Crystal & Space group & System & Functional & Remark & Result \\
\hline
Na6Ge3As3H4 & No. 82 & - & ML-r2SCAN+rVV10 & - & predicted bandgap energy 0.77 eV \\
LiNi2O(PO4) & No. 9 & - & ML-r2SCAN+U & - & ΔEf -1.98 eV per atom \\
YTaO4 & P2/c & Ag on Y's site & ML-hybrid DFT (HSE06) & further charges may be stable & E(-/0) - E_VBM 1.23 eV \\
Ga4Rh2O9 & No. 193 & - & ML-DFT (r2SCAN) & - & lattice contribution to the thermal conductivity at 300 K (directional average, single isotope per element, r2SCAN + BTE) 18.1 W/(m·K) \\
amorphous B2O3–Y2O3–ZrO2 (60 mol% B2O3, 21.8 mol% Y2O3, 18.2 mol% ZrO2) & - & - & ML-r2SCAN+rVV10 & a learned potential made the glass & Young's modulus 78 GPa \\
LiSn & No. 166 & - & ML-DFT (r2SCAN) & - & ΔEf -0.29 eV per atom \\
ML α-In2Se3 (octahedral In down) supported on Ir(111) & - & - & ML-r2SCAN+rVV10 with HSE06 band edges & this method failed a lab check & φBn -0.28 eV \\
LiMg3RuNb4O15 & P-1 & (100) surface & ML-DFT (r2SCAN) & - & γ_surf 0.97 J/m² \\
Sr2GeSe4(010) (Ama2) on top of CaF2(110) (Fm-3m) & - & - & ML-r2SCAN+rVV10 with HSE06 band edges & - & VBO (Sr2GeSe4 − CaF2) 4.67 eV \\
Y2SiO5(10-1) (C2/c)/BaSnO3(100) (Pm-3m) junction & - & - & ML-r2SCAN+rVV10 & this method failed a lab check & W_sep 1.49 J/m² \\
amorphous SiO2–Y2O3–Al2O3 (77.3 mol% SiO2, 19 mol% Y2O3, 3.7 mol% Al2O3) & - & - & ML-hybrid DFT (HSE06) & a learned potential made the glass & predicted bandgap energy with band tails included 5.81 eV \\
MoN(0001)–Pb(001) interface & - & - & ML-r2SCAN+rVV10 & this method failed a lab check & W_sep 1.34 J/m² \\